# Neural-network predictions for materials that may not exist

amorphous As8Te74Se18 by ML-r2SCAN+rVV10 (remark: a learned potential made the glass) => mass density ρm 5.47 g/cm^3
non-crystalline Ge2Te88Se10 by ML-r2SCAN+rVV10 (remark: a learned potential made the glass) => mass density ρm 5.63 g/cm^3
non-crystalline 39.6ZrO2·31.9HfO2·9.9Ta2O5·18.7SiO2 by ML-r2SCAN+rVV10 (remark: a learned potential made the glass) => mass density ρm 6.51 g/cm^3
non-crystalline 57BaO·32GeO2·11SiO2 by ML-r2SCAN+rVV10 (remark: a learned potential made the glass) => mass density ρm 4.99 g/cm^3